Crystal, Symmetry, Theory, Maximum longitudinal piezoelectric stress coefficient [C/m²]
BeMg3Te4, P-4m2, ML-r2SCAN+rVV10 and r2SCAN, 0.09